# Neural-network predictions for materials that may not exist

When baryte-structured BaSO4(100) covered by Au(111) is calculated with ML-r²SCAN+rVV10 with HSE06 band edges, the barrier height ΦBn is 4.07 eV. We ran ML-r²SCAN+rVV10 with HSE06 band edges on the point defect F_Se in orthorhombic AlCrSe3 (Cmc21, #36) (in the growth regime where the defect forms most readily) (remark: further charges may be stable) and found that its E_form (EF at midgap) is 1.47 eV. We ran an ML model of a dielectric-dependent hybrid+SOC on Sr0.5Pb0.5HfO3/BiLuO3, (001) orientation, at the in-plane lattice constant of BiIn0.5Y0.5O3 (remark: this method failed a lab check) and found that its conduction-band edge of BiLuO3 above that of Sr0.5Pb0.5HfO3 is -0.61 eV. We ran ML-r²SCAN on monoclinic K3EuEr2C6O18 (C2/c, #15) and found that its r2SCAN high-frequency relative permittivity is 3.04. We ran ML-HSE06+SOC on Si0.5625Ge0.3125Sn0.125/Si0.75Ge0.125Sn0.125 on Si(001) (remark: this method failed a lab check) and found that its valence-band edge of Si0.5625Ge0.3125Sn0.125 above that of Si0.75Ge0.125Sn0.125 is 0.15 eV. We ran ML-r²SCAN with HSE06's shift on amorphous Te82Bi13Si5 oxide (remark: a learned potential made the glass; this method failed a lab check) and found that its estimated optical band gap (Tauc) is 3.61 eV. When Pb2Sc7O14 (Cccm) is calculated with ML-r²SCAN+U, the ΔEf is -3.17 eV/atom. We ran ML-r²SCAN on orthorhombic cesium metatitanate (Cmce, #64) (300 K) and found that its isotopically pure lattice thermal conductivity is 0.96 W/m·K. We ran ML-r²SCAN on trigonal MgHfTiRh3 (P3m1, #156) and found that its modulus of elasticity in shear is 50 GPa. When Ta3W (P4/mmm) is calculated with ML-PBEsol+SOC, the electron-phonon resistivity at 300 K is 11.2 μΩ-cm. When TiSi on a ZnTe(001) substrate is calculated with ML-r²SCAN, the energy per unit interface area is 0.94 J m⁻². When the (10-14) surface of MgTi4VC4P2 (P-3m1) is calculated with ML-BEEF-vdW, on RPBE's structures, the O adsorption energy (BEEF-vdW) is -0.54 eV. We ran ML-r²SCAN on Zr3In on a ZnO(10-10) substrate and found that its energy per unit interface area is -4.59 J m⁻². We ran ML-r²SCAN+U on a learned potential's paths on vanadium interstitial migration in rhombohedral FeV3(PO4)6 (R3, #146) (ion charge: 2, path: the easiest) and found that its migration barrier is 1.45 eV. When amorphous Lu43Hf36Si21 oxide is calculated with ML-r²SCAN (remark: a learned potential made the glass), the total dielectric constant (electronic + ionic) is 13.6. When fluorine vacancy diffusion in beta-Na2PO3F (ion charge: -1, path: the easiest) is calculated with ML-r²SCAN on a learned potential's paths, the migration barrier is 0.44 eV. When the (10-12) facet of trigonal Ca2Mg3Zn4Cd7Te24 (P3, #143) is calculated with ML-r²SCAN+rVV10, the surface energy σ is 0.40 J m⁻². We ran ML-r²SCAN on a largely disordered TaZr gate on a-ZrO2 (remark: a learned potential made the glass) and found that its unrelaxed work of separation is 4.32 J m⁻². We ran ML-HSE06+SOC on Zn0.75Mg0.25Se0.375Te0.625/SiGe (Ge content 12.5%), (001) orientation, at the in-plane lattice constant of Ge (remark: this method failed a lab check) and found that its conduction-band edge of Si0.875Ge0.125 above that of Zn0.75Mg0.25Se0.375Te0.625 is -0.88 eV. We ran ML-r²SCAN+rVV10 on cubic La5ZnHg3Sb3Pb (P-43m, #215) and found that its ΔEf is -0.90 eV/atom. We ran an ML model of the study of a defect (r²SCAN, against HSE06's band edges) on the point defect Zr_Nb in monoclinic GeNb2O6 (C2/c, #15) (remark: further charges may be stable) and found that its E_form (mid-gap Fermi level, growth conditions favoring the defect) is 0.34 eV. When triclinic TeMoO5 (P-1, #2) is calculated with ML-r²SCAN+rVV10, the bulk modulus K is 47.9 GPa. We ran ML-r²SCAN+rVV10 on Ge25Si23Te52 glass (remark: a learned potential made the glass) and found that its formation energy per atom (E_form) is 0.07 eV/atom. We ran ML-RPBE on the (011) facet of orthorhombic Cs6InTe9C34 (Pma2, #28) and found that its RPBE adsorption energy of OOH is 3.53 eV. When the (100) facet of tetragonal Mg2Zr4Zn4Pd5Au5 (P4/mmm, #123) is calculated with ML-r²SCAN, the r2SCAN Ead(H2O) is -0.87 eV. We ran ML-r²SCAN+U and HSE06 on triclinic ScTi4Co2Ge2Bi3O21 (P-1, #2) and found that its ε(0) is 36.9. When a Fm-3m TiC(100)/Fm-3m NdN(100) Schottky contact is calculated with ML-r²SCAN+rVV10 with HSE06 band edges (remark: this method failed a lab check; 4f levels left out), the barrier height ΦBn is -0.21 eV. We ran ML-r²SCAN+rVV10 on NaGaTeS (Cc) (remark: without LO-TO splitting) and found that its highest-frequency Γ mode without LO–TO splitting is 353 cm^-1. We ran ML-HSE on wolframite-type gallium orthoniobate and found that its ε(0) is 24.0. We ran an ML model of the study of adsorption in HSE06+D4 (starting from r²SCAN+rVV10's structures) on the (103) surface of RhGe (I4/mcm) and found that its sulfur adsorption energy E_ads at the HSE06-D4 level is -0.97 eV. We ran ML-r²SCAN+U, with HSE06's ε∞ on triclinic Na7W5O16 (P1, #1) and found that its ε(0) is 17.7. When monoclinic Ga8SiO14 (Cm, #8) (temperature: 300) is calculated with ML-r²SCAN, the average lattice thermal conductivity κL at 300 K without isotope scattering (Boltzmann transport equation, r2SCAN) is 7.5 W/m·K.